According to ML-r2SCAN, TaLi4ZrN8 (Amm2, No. 38) has a shear modulus of 49 GPa. At the ML-r2SCAN+rVV10 level, monolayer WS2 on Nb2CS2 shows a unrelaxed work of separation of 0.3 J/m². According to ML-r2SCAN+rVV10, As(01-12)/monolayer GeS has a unrelaxed work of separation of 0.4 J/m². According to ML-r2SCAN with HSE06 band edges, interstitial Kr in ZnGa2Se2S2 (P63) (in the growth that favours it most) (remark: further charges may be stable) has a formation energy with Fermi level in mid gap of 2.7 eV. According to ML-r2SCAN+rVV10, ULi2Br6 (P-31c, No. 163) has an estimated band gap of 1.0 eV. At the ML-r2SCAN+rVV10 level, Immm V3B4(110) deposited on P-3m1 CaMg2As2(10-11) (remark: this method failed a lab check) shows a work of separation of 1.4 J/m². According to ML-r2SCAN+rVV10, Pnma TiSi(210) deposited on Fdd2 PtF4(100) (remark: this method failed a lab check) has a work of separation of 4.0 J/m². At the ML-r2SCAN+rVV10 level, a (010) slab of BeCd2HgTe4 (Pmm2, No. 25) shows an ionization potential of 5.4 eV.